BaCaB8S7O7 (R3m), interstitial S / ML-r2SCAN with HSE06 band edges (remark: further charges may be stable) / (+/0) thermodynamic transition level above the valence band edge: 0.9 eV
ZnGa2GeAsP3 (P2_12_12_1), Si incorporated on the Ge sublattice / ML-r2SCAN with HSE06 band edges (remark: further charges may be stable) / (+/0) thermodynamic transition level above the valence band edge: 0.0 eV
InAl3N4 (Pmn21), N on Al's site / ML-HSE (remark: further charges may be stable) / (+/0) thermodynamic transition level above the valence band edge: 2.0 eV
Nb3BBr7 (P3m1), Br monovacancy / ML-HSE (remark: further charges may be stable) / (+/0) thermodynamic transition level above the valence band edge: 0.7 eV
C6H4CsNO3 (P21/c), As on O's site / ML-r2SCAN+rVV10 with HSE06 band edges (remark: further charges may be stable) / (+/0) thermodynamic transition level above the valence band edge: 1.4 eV
Mg2PtSnO6 (P2_1/c), O monovacancy / ML-r2SCAN with HSE06 band edges (remark: further charges may be stable) / (+/0) thermodynamic transition level above the valence band edge: 1.3 eV
CsCuFe2Se4 (Ccc2), F incorporated on the Se sublattice / ML-r2SCAN+rVV10 with HSE06 band edges (remark: further charges may be stable) / (+/0) thermodynamic transition level above the valence band edge: 1.0 eV
GaVO4 (Cmcm), F incorporated on the O sublattice / ML-r2SCAN with HSE06 band edges (remark: further charges may be stable) / (+/0) thermodynamic transition level above the valence band edge: 3.0 eV
Pb3ZrTi2O9 (Pmm2), V on Zr's site / ML-r2SCAN with HSE06 band edges (remark: further charges may be stable) / (+/0) thermodynamic transition level above the valence band edge: 1.6 eV
CuNbO3 (C2/m), interstitial H / ML-HSE (remark: further charges may be stable) / (+/0) thermodynamic transition level above the valence band edge: 1.7 eV
KTbSe2 (R-3m), Br incorporated on the Se sublattice / ML-r2SCAN+rVV10 with HSE06 band edges (remark: further charges may be stable; 4f levels left out) / (+/0) thermodynamic transition level above the valence band edge: 2.6 eV
ZnIn2S4 (Fd-3m), S on the In site / ML-r2SCAN with HSE06 band edges (remark: further charges may be stable) / (+/0) thermodynamic transition level above the valence band edge: 1.4 eV
CuMnO2 (P63/mmc), interstitial O / ML-r2SCAN with HSE06 band edges (remark: further charges may be stable) / (+/0) thermodynamic transition level above the valence band edge: 0.8 eV
BiAlS3 (Pnma), Bi on Al's site / ML-r2SCAN+rVV10 with HSE06 band edges (remark: further charges may be stable) / (+/0) thermodynamic transition level above the valence band edge: 0.6 eV
CH8AsN3O4 (P3m1), As vacancy / ML-r2SCAN+rVV10 with HSE06 band edges (remark: further charges may be stable) / (+/0) thermodynamic transition level above the valence band edge: 2.0 eV
barite-type PbCrO4, Cr self-interstitial / ML-r2SCAN with HSE06 band edges (remark: further charges may be stable) / (+/0) thermodynamic transition level above the valence band edge: 2.5 eV